Surrogate-model predictions

According to ML-r²SCAN+rVV10, orthorhombic NiGe (011)/tetragonal BiOCl (001) (remark: this method failed a lab check: work of separation) has an interfacial work of separation of 0.3 J/m^2.

According to ML-r²SCAN+rVV10, I-42d AgAlTe2(101) on P42/mnm SnO2(110) has an interfacial work of separation of 1.32 J/m^2.

According to ML-r²SCAN+rVV10, P63/mmc Ru(10-10) on P-3m1 Nd2O3(01-11) (remark: this method failed a lab check: work of separation) has an interfacial work of separation of 1.8 J/m^2.

At the ML-r²SCAN+rVV10 level, orthorhombic ScGe (010)/hexagonal Cd (10-10) shows an interfacial work of separation of 1.43 J/m^2.

At the ML-r²SCAN+rVV10 level, hexagonal TaGe2 (0001)/hexagonal WS2 (0001) (remark: this method failed a lab check: work of separation) shows an interfacial work of separation of 0.64 J/m^2.

At the ML-r²SCAN+rVV10 level, cubic LiAlSi (110)/cubic ZnSe (100) shows an interfacial work of separation of 0.92 J/m^2.

According to ML-r²SCAN+rVV10, GaSe (0001) (P-6m2)/cubic BeSe (111)A has an interfacial work of separation of 0.32 J/m^2.

According to ML-r²SCAN+rVV10, cubic Cu3TaSe4 (100)/SiO2 (001) (I-42d) has an interfacial work of separation of 0.71 J/m^2.

At the ML-r²SCAN+rVV10 level, P6422 TaSi2(10-11) on R-3m Sr2NI(0001) (remark: this method failed a lab check: work of separation) shows an interfacial work of separation of 0.23 J/m^2.

At the ML-r²SCAN+rVV10 level, trigonal PdTe2 (0001)/tetragonal InBi (001) shows an interfacial work of separation of 0.47 J/m^2.

According to ML-r²SCAN+rVV10, tetragonal ZnSnSb2 (110)/tetragonal AgAlTe2 (110) has an interfacial work of separation of 1 J/m^2.

At the ML-r²SCAN+rVV10 level, cubic HfIr3 (100)/orthorhombic SrZrO3 (010) (remark: this method failed a lab check: work of separation) shows an interfacial work of separation of 2.88 J/m^2.

According to ML-r²SCAN+rVV10, cubic RuAl (110)/orthorhombic Nb2C (100) has an interfacial work of separation of 3.65 J/m^2.

According to ML-r²SCAN+rVV10, cubic LuRh2 (110)/trigonal Sb2Te (0001) has an interfacial work of separation of 2.45 J/m^2.

According to ML-r²SCAN+rVV10, cubic NbN (100)/cubic PaN (100) has an interfacial work of separation of 2.11 J/m^2.

At the ML-r²SCAN+rVV10 level, tetragonal ZrO2 (101)/orthorhombic Ag2GeS3 (100) shows an interfacial work of separation of 0.42 J/m^2.

According to ML-r²SCAN+rVV10, Ni (001)/Ti-terminated Ti2AlN (0001) (211 MAX type) (remark: this method has passed no lab check, and failed one on pairs that react) has an interfacial work of separation of 5.88 J/m^2.

At the ML-r²SCAN+rVV10 level, tetragonal InGaAs2 (100) [zincblende (110)]/orthorhombic NaAlF4 (010) shows an interfacial work of separation of 0.21 J/m^2.

According to ML-r²SCAN+rVV10, tetragonal Zr2Si (101)/orthorhombic SrSn (111) has an interfacial work of separation of 1.63 J/m^2.

At the ML-r²SCAN+rVV10 level, hexagonal YGa2 (11-20)/trigonal Zr5Te6 (10-10) shows an interfacial work of separation of 1.6 J/m^2.

At the ML-r²SCAN+rVV10 level, hexagonal TiB2 (10-12)/orthorhombic PtO2 (100) (remark: this method failed a lab check: work of separation) shows an interfacial work of separation of 4.57 J/m^2.

According to ML-r²SCAN+rVV10, orthorhombic KO (111)/rhombohedral Ga2O3 (01-12) has an interfacial work of separation of 0.57 J/m^2.

At the ML-r²SCAN+rVV10 level, hexagonal BaAg5 (0001)/hexagonal NdGa2 (10-11) shows an interfacial work of separation of 1.8 J/m^2.

According to ML-r²SCAN+rVV10, hexagonal Be (10-10)/tetragonal ZrS (001) has an interfacial work of separation of 1.84 J/m^2.

According to ML-r²SCAN+rVV10, hexagonal TiSe (10-10)/tetragonal BaAl2Te4 (100) (remark: this method failed a lab check: work of separation) has an interfacial work of separation of 0.51 J/m^2.

According to ML-r²SCAN+rVV10, P-6m2 WC(11-20) on R-3 MgTiO3(0001) (remark: this method failed a lab check: work of separation) has an interfacial work of separation of 1.66 J/m^2.

According to ML-r²SCAN+rVV10, trigonal Ce2N2Se (01-11)/monoclinic As2Te3 (001) has an interfacial work of separation of 0.66 J/m^2.

At the ML-r²SCAN+rVV10 level, Pm-3m Pd3Sn(110) on Fm-3m Pt(100) shows an interfacial work of separation of 3.65 J/m^2.

According to ML-r²SCAN+rVV10, P63/mmc Ti(10-11) on Pnnm OsSb2(010) (remark: this method failed a lab check: work of separation) has an interfacial work of separation of 3.38 J/m^2.

According to ML-r²SCAN+rVV10, cubic Ta3Al2C (110)/cubic LaMg (110) has an interfacial work of separation of 2.79 J/m^2.

At the ML-r²SCAN+rVV10 level, CoAl (110)/NbSi2 (11−21) (C40 type) (remark: this method has passed no lab check, and failed one on pairs that react) shows an interfacial work of separation of 3.63 J/m^2.

At the ML-r²SCAN+rVV10 level, tetragonal YVO4 (100)/tetragonal BaSe3 (100) shows an interfacial work of separation of 0.38 J/m^2.